two-layer NbCrCl$_4$ by ML-r2SCAN+rVV10 (remark: this method failed a lab check) -> work of separation 0.217 J/m²
two-layer MoSb$_3$ by ML-r2SCAN+rVV10 (remark: this method failed a lab check) -> work of separation 0.418 J/m²
two-layer AgAsH$_2$O$_2$ by ML-r2SCAN+rVV10 (remark: this method failed a lab check) -> work of separation 0.292 J/m²
bilayer TaCoTe2 by ML-r2SCAN+rVV10 (remark: this method failed a lab check) -> work of separation 0.372 J/m²
two-layer CoNiTe$_4$ by ML-r2SCAN+rVV10 (remark: this method failed a lab check) -> work of separation 0.713 J/m²
two-layer Fe(OH)$_2$ by ML-r2SCAN+rVV10 (remark: this method failed a lab check) -> work of separation 0.590 J/m²
two-layer SeI$_2$ by ML-r2SCAN+rVV10 (remark: this method failed a lab check) -> work of separation 0.226 J/m²
two-layer V$_2$NiS$_6$ by ML-r2SCAN+rVV10 (remark: this method failed a lab check) -> work of separation 0.356 J/m²
two-layer Pt$_2$TlS$_3$ by ML-r2SCAN+rVV10 (remark: this method failed a lab check) -> work of separation 0.486 J/m²
bilayer CuSe by ML-r2SCAN+rVV10 (remark: this method failed a lab check) -> work of separation 0.374 J/m²
two-layer Cr$_2$Te$_5$ by ML-r2SCAN+rVV10 (remark: this method failed a lab check) -> work of separation 0.463 J/m²
two-layer CaB$_2$N$_2$H$_{10}$ by ML-r2SCAN+rVV10 (remark: this method failed a lab check) -> work of separation 0.277 J/m²